According to an ML model of the study of adsorption in HSE06+D4 (starting from r2SCAN's structures), the (0001) facet of GaCuNi2W2 in P-6m2, No. 187 has a HSE06-D4 E_ad of H of -0.80 eV.
According to ML-RPBE, the (10-12) surface of Hf2TiC3 in P-3m1 has a nitrogen adsorption energy calculated with the RPBE functional of -0.22 eV.
According to an ML model of the study of adsorption in HSE06 (starting from r2SCAN's structures), the (111) facet of V4CN in C2/m, No. 12 has an E_ads(N) from HSE06 of -2.55 eV.
According to an ML model of the study of adsorption in HSE06 (starting from r2SCAN's structures), the (0001) facet of CeScIn5Cu10 in R3m, No. 160 has an E_ads(H) from HSE06 of -0.52 eV.